About these data: all values are estimated by a machine-learned model of the named method and are neither calculated nor measured. Some random noise has been added.

This section concerns interstitial Au complexed with interstitial Nb in diamond-cubic Ge (Fd-3m, cubic), whose Eb (isolated defects minus complex) for neutral defects in estimated HSE06 is 1.4 eV.
The table lists the estimated r2SCAN dopant segregation energy for interstitial F at the SiGe(001) face beneath a layer of Ti2AlC (remark: an idealized interface) as -1.7 eV.
As for the O–Sb complex (O_F–Sb_Ca) in fluorite CaF₂, the E_bind (energy cost of separating the pair) for neutral defects with estimated HSE06 comes out at 6.0 eV.
In this work, the film-substrate work of separation (including relaxation, with the impurity remaining on the surface where it is more stable) for the TiN(001)/anti-CdI2-type Ta2C(01-11) stack with 2.9e14 atoms/cm² of H between the layers (remark: not checked against measurements) at the estimated r2SCAN level is about 1.61 J/m2.
What does estimated r2SCAN+rVV10 give for the interfacial work of separation (both surfaces relaxed, impurity retained by the one that binds it more strongly) of the La(001)/Hf-terminated orthorhombic perovskite-type SrHfO3(101) junction incorporating 9.8 atoms/nm² of S (remark: this method failed a lab check: a work of adhesion's change between two substrates)? 1.5 J/m2.
The estimated HSE06 E$_{b}$ (positive if bound) for neutral defects for N$_{i}$–N$_{i}$ in diamond cubic Si (Fd-3m) is 1.5 eV.
According to estimated r2SCAN, the segregation energy (energy change on moving the dopant from inside the semiconductor to its most stable interface site) for substitutional Sb on the Si site in the interfacial region of a-Si0.9Ge0.1O2/Si(001) (remark: an idealized interface; a learned potential made the glass) equals about -0.5 eV.
The entry for an interface between LaCu2 and Si(001) containing Mg occupying one Si site (remark: an idealized interface) records the estimated r2SCAN segregation energy (dopant energy at the best interface site minus that inside the semiconductor) as -3.8 eV.
For W(110) bonded to SrO-terminated cubic perovskite-type SrTiO3(001) with N at 0.78 monolayer coverage in between (remark: this method failed a lab check: a work of adhesion's change between two substrates), the estimated r2SCAN+rVV10 relaxed work of separation is 1.7 J/m2.
Estimated HSE06 puts the pairing energy (neutral pair from neutral constituents, > 0 is attractive) for a lithium–barium defect pair (Li_{Ge}–Ba_{Ge}) in Ge at about 2.4 eV.
The predicted neutral-pair binding energy (positive when the pair is more stable than its separate neutral parts) for the vanadium adatom as a nearest neighbour of the Hf_Mo substitutional defect in 1L-MoSe2, using estimated HSE06, is 1.0 eV.
In this work, the E$_b$ (neutral defects, isolated defects minus complex) for the ($\mathrm{O_{Si}}$ + $\mathrm{Pt_{i}}$) complex in diamond cubic silicon (Fd$\bar{3}$m, no. 227) at the estimated HSE06 level is about 2.4 eV.
The short answer is that the estimated HSE06 incremental interstitial binding energy for the F interstitial trapped by a vacancy whose nearest neighbours include one Te in diamond-cubic Ge (Fd-3m) (remark: all defects neutral) is 1.6 eV.
The estimated r2SCAN result for the relaxed work of adhesion of Ru(0001) in contact with B-terminated aluminium diboride-type VB2(0001) across an interface containing a sheet density of 9.3e14 C atoms per cm² (remark: not checked against measurements) is about 3.0 J/m2.
Method: estimated r2SCAN; property: segregation energy (negative when the best interface site is more stable than a site inside the semiconductor); structure: Al on the Si sublattice at the junction of YAs and Si(001) (remark: an idealized interface); value: -1.3 eV.
Estimated HSE06 binding energy (positive if they attract) (between neutral defects) for interstitial N next to interstitial Ru in zinc-blende SiGe (F-43m, an ordered alloy): about 2.1 eV.
System: C in an interstitial position next to vanadium in an interstitial position in zinc-blende SiGe (alloy with ordered site occupancy); functional: estimated HSE06; binding energy Eb (positive means attraction) for neutral defects: 1.90 eV.
